Crystal	Space group	System	Method	Site-exchange energy for two neighboring atoms [eV]
PrRh2Zn4	I4/mmm	Rh and Pr on each other's sites, charge: 0	ML-r2SCAN	2.8
CaBi2ZrS6	C2/m	Ca and Bi on each other's sites, charge: 0	ML-r2SCAN+rVV10	0.3
Pr₂MoO₆	#142	Pr_Mo–Mo_Pr double antisite, charge: 0	ML-r2SCAN	4.2
La₂Fe₂Al	#127	Fe_La–La_Fe double antisite, charge: 0	ML-r2SCAN	2.5
Ta₄MoC₄	#139	Mo_Ta–Ta_Mo double antisite, charge: 0	ML-r2SCAN	0.1
GaZr₃N₅	#12	Ga_Zr–Zr_Ga double antisite, charge: 0	ML-r2SCAN	1.8
Mn₃RhSb	#221	Mn_Rh–Rh_Mn double antisite, charge: 0	ML-r2SCAN	0.7
dicalcium manganate	#139	Mn_Ca–Ca_Mn double antisite, charge: 0	ML-r2SCAN+U	5.5